Approximate values from a learned model (not simulated directly)

| formula | functional | remark | effective work function [eV] |
|---|---|---|---|
| a-ZrO2–crystalline Zr3Y interface | ML-r²SCAN | a learned potential made the glass; this method failed a lab check | 3.5 |